tetragonal Ni2Cu2Zn3Ge (No. 129) by ML-r2SCAN → elastic constant (C44) 76.2 GPa
hexagonal Ba3RhAl3Si2 (No. 189) by ML-r2SCAN → elastic constant (C44) 38.2 GPa